Machine-learning estimates, not calculations

We ran ML-predicted r2SCAN+rVV10 on cubic Ag$_{2}$O (100) on top of 4H-CdBr$_{2}$ (0001) and found that its ideal work of separation is 0.43 J/m². When hexagonal NbSe$_{2}$ (0001) on top of tetragonal Ti$_{2}$N (110) is calculated with ML-predicted r2SCAN+rVV10, the ideal work of separation is 3.02 J/m². When tetragonal Zr$_{2}$Ni (101) on top of β-Ta$_{2}$N (10$\bar{1}$0) is calculated with ML-predicted r2SCAN+rVV10, the ideal work of separation is 4.45 J/m². We ran ML-predicted r2SCAN+rVV10 on cubic FeNi$_{3}$ (110) on top of orthorhombic InS (100) (remark: this method failed a lab check: work of separation) and found that its ideal work of separation is 2.3 J/m². When cubic TiW (100) [bcc (100)] on top of cubic TiRu (110) is calculated with ML-predicted r2SCAN+rVV10, the ideal work of separation is 4.35 J/m². We ran ML-predicted r2SCAN+rVV10 on orthorhombic BaZnF$_{4}$ (010) on top of tetragonal Nd$_{2}$O$_{2}$Te (103) and found that its ideal work of separation is 0.74 J/m². When rhombohedral Sr$_{2}$NBr (10$\bar{1}$4) on top of tetragonal InGaP$_{2}$ (112) [zincblende (110)] is calculated with ML-predicted r2SCAN+rVV10, the ideal work of separation is 0.77 J/m². When cubic PbS (111) on top of cubic Cs$_{2}$TeCl$_{6}$ (110) is calculated with ML-predicted r2SCAN+rVV10, the ideal work of separation is 0.23 J/m². When hexagonal Ru$_{7}$B$_{3}$ (10$\bar{1}$0) on top of tetragonal CuBSe$_{2}$ (103) is calculated with ML-predicted r2SCAN+rVV10 (remark: this method failed a lab check: work of separation), the ideal work of separation is 2.22 J/m². When Fm-3m InTe(100) on Pna21 BeSiN2(010) is calculated with ML-predicted r2SCAN+rVV10 (remark: this method failed a lab check: work of separation), the ideal work of separation is 0.71 J/m². When tetragonal ZrSiS (001) on top of trigonal Ge$_{2}$Sb$_{2}$Te$_{5}$ (0001) is calculated with ML-predicted r2SCAN+rVV10 (remark: this method failed a lab check: work of separation), the ideal work of separation is 0.33 J/m². We ran ML-predicted r2SCAN+rVV10 on the LiYF$_{4}$ (101)–V (110) interface (remark: this method failed a lab check: a work of adhesion's change between two substrates) and found that its ideal work of separation is 0.76 J/m². When cubic LaSn$_{3}$ (111) on top of orthorhombic PtGe$_{2}$ (010) is calculated with ML-predicted r2SCAN+rVV10, the ideal work of separation is 1.68 J/m². We ran ML-predicted r2SCAN+rVV10 on tetragonal V$_{3}$B$_{2}$ (100) on top of cubic perovskite RbGeI$_{3}$ (100) (remark: this method failed a lab check: work of separation) and found that its ideal work of separation is 2.04 J/m². When Ti(0001) on ZrSi(210) (FeB structure) is calculated with ML-predicted r2SCAN+rVV10 (remark: this method has passed no lab check, and failed one on pairs that react), the ideal work of separation is 3.78 J/m². We ran ML-predicted r2SCAN+rVV10 on tetragonal Nb$_{3}$Si$_{2}$ (100) on top of SiO$_{2}$ (001) [P4$_{1}$2$_{1}$2] (remark: this method failed a lab check: work of separation) and found that its ideal work of separation is 2.75 J/m². When I4/mmm Pt2Si(100) on I4/mcm Ni2B(101) is calculated with ML-predicted r2SCAN+rVV10, the ideal work of separation is 3.75 J/m². We ran ML-predicted r2SCAN+rVV10 on D0a Cu$_{3}$Al (100) on top of tetragonal CoPt (100) and found that its ideal work of separation is 3.65 J/m². We ran ML-predicted r2SCAN+rVV10 on C49 HfGe$_{2}$ (010) on top of orthorhombic AlGaN$_{2}$ (100) [wurtzite (11-20)] (remark: this method failed a lab check: work of separation) and found that its ideal work of separation is 2.86 J/m². When hexagonal close-packed Lu (10$\bar{1}$1) on top of hexagonal ScB$_{2}$ (11$\bar{2}$0) is calculated with ML-predicted r2SCAN+rVV10, the ideal work of separation is 3.58 J/m². When 3C-Ag (110) on top of D019 Ti$_{3}$Al (20$\bar{2}$1) is calculated with ML-predicted r2SCAN+rVV10, the ideal work of separation is 2.7 J/m². When rhombohedral perovskite LaCuO$_{3}$ (10$\bar{1}$4) on top of orthorhombic Ti$_{6}$Ge$_{5}$ (010) is calculated with ML-predicted r2SCAN+rVV10, the ideal work of separation is 4.93 J/m². We ran ML-predicted r2SCAN+rVV10 on P63/mmc Nb2GaC(0001) on Fm-3m Al(110) and found that its ideal work of separation is 3.7 J/m². When hexagonal Ta$_{2}$GaC (0001) on top of orthorhombic BaAg$_{2}$ (011) is calculated with ML-predicted r2SCAN+rVV10, the ideal work of separation is 2.14 J/m². When trigonal MgI$_{2}$ (0001) on top of cubic YN (100) is calculated with ML-predicted r2SCAN+rVV10, the ideal work of separation is 0.31 J/m². When cubic Ba$_{3}$SnO (100) on top of antifluorite Rh$_{2}$P (110) is calculated with ML-predicted r2SCAN+rVV10, the ideal work of separation is 1.99 J/m². We ran ML-predicted r2SCAN+rVV10 on cubic AcH$_{2}$ (110) on top of hexagonal TaSi$_{2}$ (0001) and found that its ideal work of separation is 1.94 J/m². When the N-terminated Ta$_{2}$N ($\bar{1}$2$\bar{1}$1)–CuAu (101) interface is calculated with ML-predicted r2SCAN+rVV10 (remark: this method has passed no lab check, and failed one on pairs that react), the ideal work of separation is 2.66 J/m². We ran ML-predicted r2SCAN+rVV10 on hexagonal Co (10$\bar{1}$0) on top of cubic LaS (100) and found that its ideal work of separation is 2.42 J/m². When delafossite PtCoO$_{2}$ (0001) on top of orthorhombic SrCaGe (100) is calculated with ML-predicted r2SCAN+rVV10 (remark: this method failed a lab check: work of separation), the ideal work of separation is 3.39 J/m². We ran ML-predicted r2SCAN+rVV10 on P42/mnm TaO2(100) on I4/mmm MoSi2(101) and found that its ideal work of separation is 1.65 J/m². We ran ML-predicted r2SCAN+rVV10 on face-centered cubic Pt (110) on top of orthorhombic Pd$_{3}$Te$_{2}$ (010) and found that its ideal work of separation is 3.21 J/m².